Surrogate-model predictions

α-quartz SiO2, C interstitial beside Zn in place of one Si atom by surrogate HSE06 -> neutral-state association energy 5.69 eV
α-GaN, Ti replacing a Ga atom beside a Ta atom occupying a Ga site by ML-predicted HSE06 -> neutral-state association energy 0.46 eV